Neural-network predictions (not calculations).

ML-r²SCAN run on Zn4Au3Ni2 in C2/m finished: predicted band gap including spin-orbit coupling = 0.00 eV
ML-r2SCAN+rVV10 run on AlTeBr in Cmc21 finished: predicted band gap including spin-orbit coupling = 2.94 eV
ML-r²SCAN run on Au2Pt8Ge in Pm finished: predicted band gap including spin-orbit coupling = 0.00 eV
ML-r2SCAN+rVV10 run on Cd5TeS4 in P3m1 finished: predicted band gap including spin-orbit coupling = 0.08 eV
ML-r²SCAN run on Rh3K2LiF12 in R-3m finished: predicted band gap including spin-orbit coupling = 1.55 eV
ML-HSE run on Y2GeSe in R-3m finished: predicted band gap including spin-orbit coupling = 0.00 eV
ML-r²SCAN run on NaTlCu2F6 in Fm-3m finished: predicted band gap including spin-orbit coupling = 0.04 eV
ML-r²SCAN run on PtPdScCa in F-43m finished: predicted band gap including spin-orbit coupling = 0.00 eV
ML-r2SCAN+U run on Sr4SnRe2O12 in R-3m finished: predicted band gap including spin-orbit coupling = 0.48 eV
ML-r2SCAN+rVV10 run on Ca3AlSb3 in Pnma finished: predicted band gap including spin-orbit coupling = 0.36 eV
ML-HSE run on C9H18ClSi in P21 finished: predicted band gap including spin-orbit coupling = 5.71 eV
ML-r²SCAN run on Ni3CrSb4 in P-3m1 finished: predicted band gap including spin-orbit coupling = 0.00 eV
ML-r²SCAN run on ZnNb4Ta in P4/mmm finished: predicted band gap including spin-orbit coupling = 0.00 eV
ML-r2SCAN+rVV10 run on AgSb2H4F16 in P-1 finished: predicted band gap including spin-orbit coupling = 1.33 eV
ML-r²SCAN run on Cu7Mn7Ti8S31 in R-3m finished: predicted band gap including spin-orbit coupling = 0.00 eV
ML-HSE run on NpLiN2 in I41/amd finished: predicted band gap including spin-orbit coupling = 1.50 eV